Neural-network predictions (not first-principles results)

LiGaS2 (I-42d), Li on Ga's site by ML-DD-RSH-CAM (remark: further charges may be stable) -> trap level E_t − E_v (0/-) 1.59 eV
MgGeN2 (Pna21), Al on Ge's site by ML-HSE (remark: further charges may be stable) -> trap level E_t − E_v (0/-) 0.62 eV
GaAlAs2 (P-4m2, No. 115), point defect Mg_{Ga} by ML-r2SCAN with HSE06 band edges (remark: further charges may be stable) -> trap level E_t − E_v (0/-) 0.02 eV
Na3B3C20 (Pm-3n, No. 223), point defect B_{C} by ML-HSE (remark: further charges may be stable) -> trap level E_t − E_v (0/-) 0.56 eV
Al25Cu8Te16As17 (Cmcm, No. 63), point defect V_{Te} by ML-DD-RSH-CAM (remark: further charges may be stable) -> trap level E_t − E_v (0/-) 1.26 eV
Ca2ScAlSe5 (Cmc21), Zn on Al's site by ML-r2SCAN+rVV10 with HSE06 band edges (remark: further charges may be stable) -> trap level E_t − E_v (0/-) 0.30 eV
kesterite Ag2CdSnS4, point defect V_{Ag} by ML-HSE (remark: further charges may be stable) -> trap level E_t − E_v (0/-) 0.06 eV
AlBiO₃ (C2/c, #15), Bi on the Al site by ML-DD-RSH-CAM (remark: further charges may be stable) -> trap level E_t − E_v (0/-) 3.78 eV